compound, symmetry, case, method, migration barrier [eV]
cubic Fe3Au, No. 221, "V(Fe) migration, path: the easiest", ML-r2SCAN on a learned potential's paths, 0.67
SnTa2O6, C2/c, "Sn migration by the vacancy mechanism, charge: 2, path: the easiest", ML-r2SCAN on a learned potential's paths, 1.48
tetragonal BaCoGa2, No. 127, "V(Ba) migration, path: the easiest", ML-r2SCAN on a learned potential's paths, 0.62
cubic HgZn3Te4, No. 215, "V(Zn) migration, ion charge: 2, path: the easiest", ML-r2SCAN+rVV10 on a learned potential's paths, 1.29